Surrogate-model predictions for materials that may not exist (not simulated directly).

[ML-r2SCAN+rVV10] Sr₂Ca₂ZnGeSe₆ in C2: vibrational free energy at 298 K = -42 meV per atom